Task: estimate the ML-r2SCANh result for In9Ga4BiP12 in R3.
Answer: formation energy -0.37 eV atom⁻¹